Approximate values from a learned model for materials that may not exist:

We ran ML-r2SCAN+rVV10 on NaTaO$_3$(001) with a CuZn(110) overlayer (remark: this method failed a lab check) and found that its reversible work per unit area to separate the interface into two free surfaces is 0.7 J/m2.